Estimated by a model fitted to DFT

* P4132 Mo3Al2C(110) on I-42d CuInS2(110): surrogate r2SCAN+rVV10 (remark: this method failed a lab check: work of separation) work of separation per unit area 2.13 J/m²
* erbium antimonide (100) (Fm-3m)/CaTi2O4(010) (Cmcm) junction: surrogate r2SCAN+rVV10 work of separation per unit area 1.49 J/m²
* TaRu(110) (P4/mmm)/chromium monoboride (111) (Cmcm) junction: surrogate r2SCAN+rVV10 work of separation per unit area 4.88 J/m²
* iron rhodium (110) (Pm-3m)/Cu6Sn5(100) (C2/c) junction: surrogate r2SCAN+rVV10 work of separation per unit area 2.53 J/m²
* calcium monophosphide (10-10) (P-62m)/manganese sulfide (100) (Fm-3m) junction: surrogate r2SCAN+rVV10 work of separation per unit area 1.09 J/m²
* tantalum diarsenide (10-1) (C2/m)/niobium monoxide (100) (Pm-3m) junction: surrogate r2SCAN+rVV10 work of separation per unit area 2.62 J/m²
* V3S(101) (I-42m)/Cu3Al(100) (Pmmn) junction: surrogate r2SCAN+rVV10 work of separation per unit area 2.77 J/m²
* PrMg2(100) (Fd-3m)/barium titanate (100) (Amm2) junction: surrogate r2SCAN+rVV10 (remark: this method failed a lab check: work of separation) work of separation per unit area 2.36 J/m²
* antimony trisulfide (100) (Pnma)/Sb2AsS2(20-1) (C2/m) junction: surrogate r2SCAN+rVV10 work of separation per unit area 0.33 J/m²
* Ni3Sn4(20-1) (C2/m)/dimolybdenum carbide (101) (Pbcn) junction: surrogate r2SCAN+rVV10 work of separation per unit area 3.24 J/m²
* Nb3Te4(10-10) (P63/m)/gold(110) (Fm-3m) junction: surrogate r2SCAN+rVV10 work of separation per unit area 1.49 J/m²
* dicobalt silicide (001) (Pnma)/hafnium oxide (210) (Pca21) junction: surrogate r2SCAN+rVV10 (remark: this method failed a lab check: work of separation) work of separation per unit area 1.48 J/m²